Q: What does ML-r2SCAN+rVV10 give for Bi5Ca5Zn2 [C2/m]?
A: The E_f is -0.73 eV per atom.

Q: What does ML-HSE06 give for Al6O32Ti6Zn11 [R32]?
A: The E_f is -2.53 eV per atom.

Task: estimate the ML-r2SCAN+rVV10 result for MnSe3Zr [P-1].
Answer: E_f -1.27 eV per atom

Task: estimate the ML-r2SCAN+rVV10 result for La2Y2Te3Se3 [P21/m].
Answer: E_f -2.05 eV per atom

Q: What does ML-r²SCAN give for C6Fe4Ge9La11Zr9 [Cmmm]?
A: The E_f is -0.69 eV per atom.

Task: estimate the ML-r²SCAN result for Er15GeSi13Tm6 [Pmn2_1].
Answer: E_f -0.82 eV per atom

Q: What does ML-r2SCAN+rVV10 give for AuBi4NiSn2 [R-3m]?
A: The E_f is 0.04 eV per atom.

Q: What does ML-r2SCAN+U give for NiO6Sr2Ta [I4/m]?
A: The E_f is -2.82 eV per atom.

Task: estimate the ML-r²SCAN result for Co4N6Nb3Sc5Ti2 [Cm].
Answer: E_f -1.21 eV per atom

Q: What does ML-r2SCAN+rVV10 give for Sc4ZrSb5 [Cmmm]?
A: The E_f is -1.06 eV per atom.

Task: estimate the ML-r²SCAN result for Au2CuIr [I4/mmm].
Answer: E_f 0.17 eV per atom

Q: What does ML-r²SCAN give for FeGe3LaMn4Pb [P3m1]?
A: The E_f is -0.26 eV per atom.